Estimates, from a fitted model

# ML-estimated formation enthalpy [eV atom⁻¹]; ML-estimated incompressibility [GPa]
FeCu2SnO4: -1.28, 130
La2As: -1.15, 62
Nd3Al5O12: -3.62, 180
Tl2Cd2PdCl8: -1.12, 21
Na2Ga3: -0.17, 37
ZrPd5: -0.55, 180
Na2Si2Se5: -0.89, 20
DyZn2: -0.44, 68
ZnSiF6 (zinc silicofluoride): -3.20, 29
Hg3Pt (I-42m, #121): -0.09, 90
CsReSe4: -0.59, 13
Yb5Ir4: -0.67, 120
Pt8B7: -0.10, 230
TlSe2: -0.20, 25
BaP: -1.18, 37
Pd2MnGe: -0.50, 140
CuH3AsS5: -0.18, 23
AlGe (Pm-3m): 0.01, 69
TmFO: -4.23, 140
HfTi0.5Zn2.5: -0.32, 110
Cd0.9Mn0.1B2H8: 0.00, 16
La3Fe2Br9Cl4: -1.92, 27
Rb2O5: -0.81, 18
Sb2S5 (diantimony pentasulfide) (P212121, #19): -0.20, 16